Approximate values from a learned model (not first-principles results):

| Formula | Space group | System | Theory | Remark | Result |
|---|---|---|---|---|---|
| tetragonal As₂Cs₄In₂MgSb₂ | I4̄2m, no. 121 | Ge_As defect, optimal growth conditions for forming the defect | ML-r2SCAN+rVV10 with HSE06 band edges | further charges may be stable | E_form (EF at midgap) 0.64 eV |
| rhombohedral indium oxide (In₂O₃) | R3̄c, no. 167 | Cl_O defect, optimal growth conditions for forming the defect | ML-r2SCAN with HSE06 band edges | further charges may be stable | E_form (EF at midgap) 0.25 eV |
| a-Se₀.₇₅Ge₀.₁₅Si₀.₁ | - | - | ML-r2SCAN+D3 | a learned potential made the glass | energy of formation -0.19 eV atom⁻¹ |
| orthorhombic lithium vanadium oxide (LiV₃O₇) | Pnma, no. 62 | - | ML-r2SCAN+U | - | modulus of elasticity in shear 33.8 GPa |
| bilayer of GeCSeO₃F₃ | - | - | ML-r2SCAN+rVV10 | this method failed a lab check | separation energy per unit area 0.199 J/m^2 |
| ThN(100)/cubic CdS(110) contact | - | - | ML-r2SCAN+rVV10 with HSE06 band edges | this method failed a lab check | electron barrier height 0.05 eV |
| La2O3 | Ia-3 | Cl on O's site, in the growth that favours it most | ML-r2SCAN with HSE06 band edges | further charges may be stable | E_form (EF at midgap) -0.15 eV |
| monoclinic FHf₄N₂ | C2/m, no. 12 | (201̄) facet | ML-DFT-r2SCAN | - | surface energy σ 1.52 J/m^2 |